The ML-estimated electrical resistivity shown by tetragonal Zn₂Pt₄La [I4/mmm] is 43.6 μΩ cm.

The ML-estimated thermal conductivity k shown by MnB₂Te₄ is 3.13 W/(m K).

The ML-estimated elastic stiffness constant C13 shown by CoC is 227 GPa.

The ML-estimated volume per atom shown by W₈H₁₀HgK₂N₂ is 12.16 Å³.